Estimates, from a fitted model

Columns: ML-estimated highest phonon frequency [cm⁻¹]; ML-estimated formation enthalpy [eV per atom]; ML-estimated Debye temperature [K]
InSn is 110, -0.03, 137
NSe2 is 909, 0.46, 159
rubidium silver bismuth chloride is 276, -1.5, 164
Cu3Se4 is 246, -0.15, 214
SmSb12Ru4 is 238, -0.35, 262
BaNa<sub>6</sub>Al<sub>3</sub>GeH<sub>13</sub> is 1391, -0.27, 386
Ba<sub>2</sub>Ca<sub>0.7</sub>Sr<sub>0.3</sub>WO<sub>6</sub> is 847, -3.1, 369
MnSiAg<sub>2</sub>Se<sub>4</sub> is 416, -0.49, 185
CuSr(MoO<sub>4</sub>)<sub>2</sub> is 954, -2.1, 331
Li<sub>2</sub>Cu(MoO<sub>4</sub>)<sub>2</sub> is 928, -2.0, 405
KTaGe2.99Si0.01O9 is 994, -2.3, 372
Mg<sub>7</sub>Ge<sub>3</sub>TeS<sub>12</sub> is 433, -1.2, 330
Na3SmP12N22 is 1313, -0.73, 635
GaSnO3 is 727, -1.9, 387
CsRhO<sub>2</sub> is 713, -1.2, 215
cesium tetraiodozincate is 162, -1.4, 95.2
Rb2ZnCr2O8 is 942, -1.9, 265
NaTaIn2Se6 is 279, -0.8, 165
Sn<sub>3</sub>PO<sub>5</sub>Cl is 990, -1.7, 223
CsI<sub>5</sub>Pb<sub>2</sub> is 116, -0.9, 96.1
MgAs<sub>6</sub>O<sub>16</sub> is 1026, -1.6, 446
In<sub>2</sub>Fe(PO<sub>4</sub>)<sub>3</sub> is 1177, -2.3, 487
TbTe<sub>2</sub>O<sub>9</sub> is 874, -1.6, 395
LiAgF<sub>3</sub> is 531, -2.0, 307
CoC<sub>2</sub>O<sub>2</sub> is 2050, -0.68, 340
Nb2CoS6 is 421, -0.9, 292
CsPtC2 is 2113, 0.01, 182
CsInF<sub>4</sub> is 514, -2.9, 242
Sr<sub>4</sub>MoSb<sub>2</sub>O<sub>12</sub> is 858, -2.6, 432
YIn<sub>3</sub>O<sub>6</sub> is 637, -2.4, 429
YHoO<sub>3</sub> is 624, -3.9, 449
Nd<sub>0.87</sub>La<sub>1.13</sub>Zr<sub>2</sub>O<sub>7</sub> is 763, -3.8, 498